Surrogate-model predictions

formula	functional	remark	interface separation energy [J m⁻²]
HfTe2(0001) (P-3m1) covered by LaSn3(111) (Pm-3m)	ML-r2SCAN+rVV10	-	0.6
MgSb2O6(001) (P4_2/mnm) covered by Ba2Nb5O9(001) (P4/mmm)	ML-r2SCAN+rVV10	this method failed a lab check: work of separation	2.9
P63/mmc Tc(0001) on Pm-3m TbMg(110)	ML-r2SCAN+rVV10	-	3.2
Sr3P4(110) (Fdd2) covered by YP(100) (Fm-3m)	ML-r2SCAN+rVV10	this method failed a lab check: work of separation	0.8
P4/mmm TiAlN2(110) [rock salt (100)] on Pm-3m Ti3InN(100)	ML-r2SCAN+rVV10	-	4.5
AlO2H(100) (Pnma) covered by Cu2SiS3(010) (Cc)	ML-r2SCAN+rVV10	-	0.3
K2SO4(001) (Pnma) covered by Mo(110) (Im-3m)	ML-r2SCAN+rVV10	this method failed a lab check: work of separation	0.5
P63/mmc NbSe2(0001) on R-3m B6P(0001)	ML-r2SCAN+rVV10	this method failed a lab check: work of separation	1.8
C2/m Nb2Se(001) on P21/c La2Si2O7(001)	ML-r2SCAN+rVV10	this method failed a lab check: work of separation	0.8
SrHg(100) (Pm-3m) covered by SrPd5(10-10) (P6/mmm)	ML-r2SCAN+rVV10	-	3
P6/mmm BaAg5(10-10) on P4/mmm CoPt(001)	ML-r2SCAN+rVV10	-	2.7
YPtSb(110) (F-43m) covered by CdCl2(0001) (R-3m)	ML-r2SCAN+rVV10	-	0.5
Mo2N(001) (I4_1/amd) covered by WSi2(001) (I4/mmm)	ML-r2SCAN+rVV10	-	3.4
ZrGeO4(001) (I4_1/a) covered by VNi3(001) (I4/mmm)	ML-r2SCAN+rVV10	this method failed a lab check: work of separation	2.8
Im-3m V(110) on Fd-3m ZrW2(110)	ML-r2SCAN+rVV10	-	5.1
BaTiO3(210) (P4mm) covered by FeCo(110) (Pm-3m)	ML-r2SCAN+rVV10	this method failed a lab check: work of separation	1.8